At the ML-r2SCAN meta-GGA level, amorphous Sb30As9P8Te53 (remark: a learned potential made the glass) shows a low-frequency dielectric constant of 41.2.
At the ML-r2SCAN meta-GGA level, a-Si₀.₄₂Sr₀.₃₇Zr₀.₂₁O₁.₆₃ (remark: a learned potential made the glass) shows a low-frequency dielectric constant of 10.8.
According to ML-r2SCAN meta-GGA, Zn0.65Nb0.21In0.14Ox glass (remark: a learned potential made the glass) has a low-frequency dielectric constant of 17.2.
At the ML-r2SCAN meta-GGA level, a-Si₀.₄B₀.₃₇Ca₀.₁₆La₀.₀₇O₁.₆₂ (remark: a learned potential made the glass) shows a low-frequency dielectric constant of 6.56.
According to ML-r2SCAN meta-GGA, a-HfZnOxNy (Hf:Zn = 61:39, O:N = 60:40) (remark: a learned potential made the glass) has a low-frequency dielectric constant of 21.1.
At the ML-r2SCAN meta-GGA level, a-SrLaOxNy (Sr:La = 59:41, O:N = 87:13) (remark: a learned potential made the glass) shows a low-frequency dielectric constant of 19.2.
According to ML-r2SCAN meta-GGA, a-As₃₀Fe₄₆Te₂₄ (remark: a learned potential made the glass) has a low-frequency dielectric constant of 19.5.
At the ML-r2SCAN meta-GGA level, amorphous Bi40Te34Pb26 oxide (remark: a learned potential made the glass) shows a low-frequency dielectric constant of 23.0.
At the ML-r2SCAN meta-GGA level, a-Zn₀.₅₁In₀.₃₈Hf₀.₁₁O₁.₃ (remark: a learned potential made the glass) shows a low-frequency dielectric constant of 15.6.
According to ML-r2SCAN meta-GGA, a-Fe₂₄Si₄₂Te₃₄ (remark: a learned potential made the glass) has a low-frequency dielectric constant of 15.8.
According to ML-r2SCAN meta-GGA, a-Hf₀.₈₃Mg₀.₁₇O₁.₈₃ (remark: a learned potential made the glass) has a low-frequency dielectric constant of 18.3.
At the ML-r2SCAN meta-GGA level, a-In₀.₅₈B₀.₂₆Bi₀.₁₆O₁.₅ (remark: a learned potential made the glass) shows a low-frequency dielectric constant of 15.8.
At the ML-r2SCAN meta-GGA level, a-Ge₁₈P₁₅Se₁₁Te₅₆ (remark: a learned potential made the glass) shows a low-frequency dielectric constant of 22.6.
At the ML-r2SCAN meta-GGA level, a-Y₀.₈₄Ti₀.₁₆O₁.₅₈ (remark: a learned potential made the glass) shows a low-frequency dielectric constant of 19.7.
At the ML-r2SCAN meta-GGA level, a-SiZrLaOxNy (Si:Zr:La = 72:18:10, O:N = 18:82) (remark: a learned potential made the glass) shows a low-frequency dielectric constant of 13.6.
At the ML-r2SCAN meta-GGA level, amorphous Si51Y39Bi10 oxide (remark: a learned potential made the glass) shows a low-frequency dielectric constant of 11.0.